Approximate values from a learned model for possibly hypothetical materials:

ML-r2SCAN run on amorphous SiO2/HfO2 stack with an oxide layer whose cations are 75% europium and 25% polonium (remark: a learned potential made the glass; this method failed a lab check; the HfO2 is largely crystalline) finished: threshold shift = -0.708 V
ML-PBEsol run on trigonal MnCo2Os (P31m, no. 157) finished: bulk modulus = 294 GPa
ML-r2SCAN run on hexagonal V4ZnInN2 (P-6m2, no. 187) finished: energy of formation = -0.72 eV per atom
ML-PBEsol run on tetragonal La4NiSc2N7 (P4_2/mmc, no. 131) finished: bulk modulus = 140 GPa
ML-r2SCAN run on tetragonal LaSeF (P4/nmm, no. 129) finished: static permittivity = 17.2
ML-r²SCAN+rVV10 with HSE06 band edges run on trigonal CaO2H2 (0001)/tetragonal ZrO2 (100) interface, fit 2 finished: valence offset (film less substrate) = -1.00 eV
ML-G0W0 with spin-orbit coupling run on tetragonal LiCdBeAlS4 (I-4, no. 82) finished: predicted band gap = 4.74 eV
ML-r²SCAN+rVV10 with HSE06 band edges run on trigonal PtS2 (0001)/tetragonal Ba2ZrO4 (110) interface finished: valence offset (film less substrate) = 0.66 eV
ML-r2SCAN run on amorphous Ge45S27Na28 (remark: a learned potential made the glass) finished: static dielectric constant = 17.2
ML-r2SCAN run on orthorhombic K2MgHfO4 (Pmmn, no. 59) finished: mean lattice thermal conductivity with one isotope of each element at 300 K by the Boltzmann equation in r2SCAN = 4.0 W/(m K)
ML-r2SCAN run on Ge (111)/YIn3 interface finished: interface energy = 0.36 J/m²
ML-r²SCAN+rVV10 with HSE06 band edges run on ML GeS supported on CoSi2 (111) (remark: this method failed a lab check) finished: electron barrier = 1.29 eV
ML-r2SCAN run on hexagonal Ti2CoGa3 (P6_3/mmc, no. 194) finished: plasma frequency = 2.19 eV
ML-r2SCAN run on cubic Au3BiO4 (P-43n, no. 218) finished: shear modulus = 18.8 GPa
ML-r2SCAN run on Fe5B2S (I4/mcm), (001) surface finished: work function = 4.63 eV
ML-r²SCAN+rVV10 with HSE06 band edges run on hexagonal LiO (0001)/orthorhombic BaSi2O5 (100) interface finished: valence offset (film less substrate) = 1.92 eV
ML-r2SCAN run on orthorhombic ZnAlP3 (Pnn2, no. 34), (100) surface finished: ionization potential = 5.29 eV
ML-r²SCAN+rVV10 run on Sn(CO3)2 (P21/c), (010) surface finished: surface energy = 0.88 J/m²
ML-r2SCAN run on amorphous SiO2/HfO2 stack with an oxide layer whose cations are 75% cerium and 25% germanium (remark: a learned potential made the glass; this method failed a lab check; the HfO2 is largely crystalline) finished: threshold shift = -0.467 V
ML-r2SCAN run on tetragonal Sr4LaTi14Rh4Au2 (I-4m2, no. 119) finished: energy of formation = -0.30 eV per atom
ML-r2SCAN run on orthorhombic SrYPd2 (Amm2, no. 38), neutral vacant Sr site, μ_Sr at the Sr-rich limit finished: defect formation energy = 2.41 eV
ML-r²SCAN+rVV10 run on AuGeS2 (R-3m), (0001) surface finished: work function = 5.06 eV
ML-r2SCAN run on crystalline Ni3Hf/a-ZrO2 interface (remark: a learned potential made the glass; this method failed a lab check) finished: effective work function = 3.83 eV
ML-r2SCAN run on tetragonal Zn5O4S (I-4, no. 82), neutral vacant O site, μ_O at the O-rich limit finished: defect formation energy = 4.08 eV